ML estimates for possibly hypothetical materials (not calculations)

At the ML-r2SCAN with HSE06 band edges level, a Dy-on-O antisite defect in tetragonal Dy2MoO5 (P4/m) (at the chemical potential limit most favorable to the defect) (remark: further charges may be stable) shows a formation energy with Fermi level in mid gap of 4.23 eV.

According to an ML model of the study of a defect (r2SCAN+rVV10, against HSE06's band edges), Mo on the O site in rhombohedral mercury titanate (R-3) (remark: further charges may be stable) has a defect's formation energy in mid-gap, under the growth that favours it of 5.12 eV.

At the ML-r2SCAN with HSE06 band edges level, N on O's site in BaTiO3 (C2221) (in the growth that favours it most) (remark: further charges may be stable) shows a formation energy with Fermi level in mid gap of 1.78 eV.

According to ML-r2SCAN with HSE06 band edges, Pm on Y's site in YZnAsO (P4/nmm) (in the growth that favours it most) (remark: further charges may be stable) has a formation energy with Fermi level in mid gap of 0.02 eV.

According to ML-r2SCAN with HSE06 band edges, Na on Ca's site in CaTiSiO5 (C2/c) (in the growth that favours it most) (remark: further charges may be stable) has a formation energy with Fermi level in mid gap of 0.46 eV.

According to ML-r2SCAN with HSE06 band edges, an interstitial Br atom in tetragonal Bi4Hf3Ni4 (I-42m) (at the chemical potential limit most favorable to the defect) (remark: further charges may be stable) has a formation energy with Fermi level in mid gap of 3.26 eV.

According to ML-r2SCAN with HSE06 band edges, F on S's site in Cu2ZnGeSe2S2 (Pmn21) (in the growth that favours it most) (remark: further charges may be stable) has a formation energy with Fermi level in mid gap of 1.55 eV.

At the ML model of the study of a defect (r2SCAN, against HSE06's band edges) level, Rh on the Ti site in tetragonal BaO12Sr3Ti4 (I4mm) (remark: further charges may be stable) shows a defect's formation energy in mid-gap, under the growth that favours it of 0.06 eV.

According to an ML model of the study of a defect (r2SCAN, against HSE06's band edges), F on the Se site in orthorhombic Ag3O2PSe2 (Pmn21) (remark: further charges may be stable) has a defect's formation energy in mid-gap, under the growth that favours it of 0.97 eV.

At the ML-r2SCAN with HSE06 band edges level, S on the As site in orthorhombic AsLiN2 (Pna21) (at the chemical potential limit most favorable to the defect) (remark: further charges may be stable) shows a formation energy with Fermi level in mid gap of 2.64 eV.

At the ML model of the study of a defect (r2SCAN, against HSE06's band edges) level, Ga on the O site in cubic CdLu2O4 (Fd-3m) (remark: further charges may be stable) shows a defect's formation energy in mid-gap, under the growth that favours it of 4.02 eV.

At the ML model of the study of a defect (r2SCAN+rVV10, against HSE06's band edges) level, an interstitial H atom in tetragonal Be2HgTe5Zn2 (I-4m2) (remark: further charges may be stable) shows a defect's formation energy in mid-gap, under the growth that favours it of 1.64 eV.